Machine-learning estimates, not calculations

When Ir(111)/Mn3Ga(001) is calculated with surrogate r²SCAN+rVV10, the separation work is 5.23 J/m².
We ran surrogate r²SCAN+rVV10 on Im-3m K(110) on R-3m KLaS2(10-14) (remark: this method failed a lab check: work of separation) and found that its separation work is 0.33 J/m².
We ran surrogate r²SCAN+rVV10 on Ni3Si(110)/TiSi2(021) [Cmcm] and found that its separation work is 4.42 J/m².
When TaAs(103)/Mg(10-10) is calculated with surrogate r²SCAN+rVV10, the separation work is 1.5 J/m².
When NiSi2(110)/SrS(100) is calculated with surrogate r²SCAN+rVV10 (remark: this method failed a lab check: work of separation), the separation work is 0.53 J/m².
When TiAl3(001)/InAs(100) is calculated with surrogate r²SCAN+rVV10 (remark: this method failed a lab check: work of separation), the separation work is 2.48 J/m².
We ran surrogate r²SCAN+rVV10 on Pt2Si(100)/RbTmO2(0001) (remark: this method failed a lab check: work of separation) and found that its separation work is 0.49 J/m².
We ran surrogate r²SCAN+rVV10 on Fm-3m KBr(100) on P-4m2 InGaAs2(100) [zincblende (110)] and found that its separation work is 0.24 J/m².
When P-31m Ta2N(0001) on P63/mmc C(0001) is calculated with surrogate r²SCAN+rVV10, the separation work is 1.38 J/m².
When ZrRu(110)/Ru2B3(10-11) is calculated with surrogate r²SCAN+rVV10, the separation work is 4.73 J/m².
We ran surrogate r²SCAN+rVV10 on AcH2(110)/PbClF(001) (remark: this method failed a lab check: work of separation) and found that its separation work is 0.69 J/m².
When F-43m ZnSe(110) on P21/m TiS3(10-1) is calculated with surrogate r²SCAN+rVV10, the separation work is 0.27 J/m².